Surrogate-model predictions

ML-predicted r²SCAN+rVV10 run on Pm-3m LaZn(110) on P6/mmm NbB2(10-11) finished: work of separation = 2.6 J/m²